copper aluminum ditelluride (001)/barium stannate (100) stack by ML-r2SCAN+rVV10 (remark: this method failed a lab check) → work of separation per unit area 0.5 J/m²
hexagonal carbon(0001)/lithium peroxide (0001) stack by ML-r2SCAN+rVV10 (remark: this method failed a lab check) → work of separation per unit area 0.4 J/m²
strontium yttrium oxide (100)/zirconium disulfide (0001) stack by ML-r2SCAN+rVV10 (remark: this method failed a lab check) → work of separation per unit area 0.4 J/m²
SrMg2Sb2(0001)/iron monoboride (001) stack by ML-r2SCAN+rVV10 (remark: this method failed a lab check) → work of separation per unit area 1.7 J/m²